Estimates for ideal, clean interfaces

compound & functional & remark & result \\
\hline
I41/amd Sn(100) on F-43m TbNiSb(110) & estimated r²SCAN+rVV10 & this method failed a lab check: work of separation & interface separation energy 1.46 J/m^2 \\
Sr₃V₂O₈(0001) with a TaO₂(100) overlayer & estimated r²SCAN+rVV10 & this method failed a lab check: work of separation & interface separation energy 0.72 J/m^2 \\
LaOBr(001) with a SiSe₂(010) overlayer & estimated r²SCAN+rVV10 & - & interface separation energy 0.32 J/m^2 \\
CuZn(110) deposited on Sn-terminated Zr₂SnC(0001) & estimated r²SCAN+rVV10 & this method has passed no lab check, and failed one on pairs that react & work of interfacial separation per unit area 2.25 J/m^2 \\